ML-r2SCAN+rVV10 predicts that the Rb<sub>2</sub>NiSe<sub>3</sub> (201) surface (No. 11) has a surface energy of 0.3 J/m².

ML-DFT-r2SCAN predicts that MgRhTi (Pmma) has a shear modulus of 51 GPa.

ML-DFT-r2SCAN gives the CaMgZnNiO<sub>4</sub> (10-1) surface (No. 2) an ionisation energy of 4.3 eV.

ML-r2SCAN+rVV10 with HSE06 band edges gives P4<sub>2</sub>/mnm MgF<sub>2</sub>(100) deposited on P4/nmm SnO(001) a valence band discontinuity ΔE<sub>v</sub> (positive if higher in MgF<sub>2</sub>) of -6.8 eV.

ML-DFT-r2SCAN gives an amorphous SiO<sub>2</sub>/HfO<sub>2</sub> gate stack with 50% Ga–50% U oxide dipole layer (remark: a learned potential made the glass; this method failed a lab check; the HfO2 is largely crystalline) a V<sub>t</sub> shift of -0.03 V.

ML-DFT-HSE06 predicts that a Sr-on-Ga antisite defect in SrGa<sub>2</sub>Se<sub>4</sub> (No. 70) (remark: further charges may be stable) has an ε(0/−) − E<sub>v</sub> of 0.8 eV.

ML-DFT-r2SCAN gives CaMg<sub>2</sub>Mo (No. 63) a bulk modulus B<sub>0</sub> of 42 GPa.

ML-DFT-r2SCAN gives Bi<sub>3</sub>PtGe<sub>2</sub>O<sub>11</sub> (No. 48) a bulk modulus B<sub>0</sub> of 132 GPa.

ML-r2SCAN with HSE06's shift predicts that amorphous Ge21Sb21In58 (remark: a learned potential made the glass; this method failed a lab check) has a predicted Tauc-plot optical bandgap of 0.3 eV.

ML-r2SCAN+rVV10 gives double-layer BaPSe<sub>3</sub> (remark: this method failed a lab check) a reversible work of separation per unit interface area of 0.25 J/m².

ML-HSE06+SOC predicts that AlP/Al0.9375Ga0.0625As0.25P0.75 on Al0.0625Ga0.9375As(001) (remark: this method failed a lab check) has a valence band discontinuity ΔE<sub>v</sub> (positive if higher in AlP) of -0.1 eV.

ML-HSE06+SOC gives In0.1875Al0.75Ga0.0625As/Al0.5Ga0.5As0.75P0.25 on GaAs(001) (remark: this method failed a lab check) a conduction band discontinuity ΔE<sub>c</sub> (positive if higher in Al<sub>0.5</sub>Ga<sub>0.5</sub>As<sub>0.75</sub>P<sub>0.25</sub>) of 0.1 eV.

ML-r2SCAN+rVV10 predicts that amorphous Zr59Fe23Zn18 oxide (remark: a learned potential made the glass) has an energy of formation from the elements of -3.1 eV/atom.

ML-r2SCAN+rVV10 with HSE06 band edges predicts that a Pm-3m Ni<sub>3</sub>Si(100)/I4<sub>1</sub>/amd TiO<sub>2</sub>(101) stack (remark: this method failed a lab check) has an n-type barrier height of 0.2 eV.

ML-DFT-r2SCAN gives AlB<sub>26</sub>C<sub>6</sub>N<sub>27</sub> (No. 19) a conduction-band effective mass of 1.1 m_e.

an ML model of a dielectric-dependent hybrid+SOC gives β-Al0.75Ga1.25O3/β-Al1.5In0.5O3 on β-AlGaO3(001) (remark: this method failed a lab check) a valence band discontinuity ΔE<sub>v</sub> (positive if higher in β-Al<sub>0.75</sub>Ga<sub>1.25</sub>O<sub>3</sub>) of 0.1 eV.

ML-DFT-HSE06 predicts that SrSb2S4 (Pbcm) has a predicted energy band gap of 2.0 eV.

ML-r2SCAN+rVV10 gives a-Si<sub>0.47</sub>Ga<sub>0.19</sub>B<sub>0.19</sub>Ta<sub>0.15</sub>O<sub>1.89</sub> (remark: a learned potential made the glass) an energy of formation from the elements of -2.7 eV/atom.

ML-r2SCAN+rVV10 gives the (11-23) surface of Co8Ge (R-3) a vacuum work function of 4.9 eV.

ML-DFT-r2SCAN predicts that a-La<sub>0.67</sub>Al<sub>0.29</sub>Si<sub>0.04</sub>O<sub>1.52</sub> (remark: a learned potential made the glass) has a static dielectric constant of 20.

ML-DFT-r2SCAN predicts that TlBa<sub>2</sub>SbNb<sub>2</sub>O<sub>10</sub> (No. 51) has a predicted energy band gap of 1.8 eV.

ML-DFT-HSE06 gives an Al-on-Zn antisite defect in AlZn<sub>2</sub>B<sub>2</sub>Se<sub>6</sub>Br (No. 121) (remark: further charges may be stable) an ε(+/0) − E<sub>v</sub> of 2.7 eV.

ML-DFT-r2SCAN gives CaLa<sub>8</sub>MgZn<sub>3</sub>Rh<sub>4</sub> (No. 139) a predicted energy band gap of 0.0 eV.

an ML model of the study of a defect (r2SCAN, against HSE06's band edges) predicts that interstitial Cl in Ni3WO6 (Ia-3) (remark: further charges may be stable) has a formation energy of the defect with the Fermi level at mid-gap, under growth conditions that favour it of 5.2 eV.

ML-DFT-r2SCAN predicts that amorphous Nb81Ta14Ti5 oxide (remark: a learned potential made the glass) has a static dielectric constant of 24.

ML-DFT-r2SCAN predicts that the CaYGaGeO<sub>6</sub> (101) surface (No. 88) (from the bulk band edges) has an ionisation energy of 6.1 eV.

ML-DFT-r2SCAN gives Ca<sub>4</sub>Ce<sub>2</sub>Ti<sub>4</sub>Al<sub>8</sub>Cu<sub>3</sub>Au<sub>9</sub> (No. 187) a bulk modulus B<sub>0</sub> of 93 GPa.

ML-DFT-r2SCAN gives Mg in Ta at 900 K a grain boundary segregation free energy of -0.6 eV.

ML-DFT-r2SCAN gives the Sc–Pr antisite pair in ScPr<sub>2</sub>(CN<sub>2</sub>)<sub>2</sub>F<sub>3</sub> (No. 15) (charge: 0) a swap energy ΔE<sub>swap</sub> for two nearby atoms of 1.4 eV.

ML-r2SCAN+rVV10 with HSE06 band edges gives a Fd-3m ZrW<sub>2</sub>(110)/F-43m AlSb(100) stack, coincidence cell 4 (remark: this method failed a lab check) an n-type barrier height of 1.0 eV.

ML-DFT-HSE06 gives CuGe<sub>4</sub>W<sub>2</sub>Se<sub>9</sub> (No. 69) a predicted energy band gap of 0.0 eV.

an ML model of the study of adsorption in HSE06 (starting from r2SCAN's structures) predicts that the CdB<sub>2</sub>O<sub>4</sub> (101) surface (No. 1) has a HSE06-calculated hydrogen adsorption energy ΔE_H of 0.4 eV.